Learned estimates of DFT results for known or invented materials (not simulated directly)

ML-r2SCAN+rVV10 predicts that Ru(0001) on top of K₂UO₄(001) (remark: this method failed a lab check) has a work of interfacial separation of 0.6 J/m^2.

ML-r2SCAN predicts that SnP₃ on a SiGe(100) substrate has an interfacial energy of 0.5 J/m^2.